Estimates for ideal, clean interfaces

According to estimated r2SCAN+rVV10, hexagonal Ho(10-10) with a cubic DyH2(110) overlayer has a work per unit area to separate the interface into two free surfaces of 1.64 J/m^2.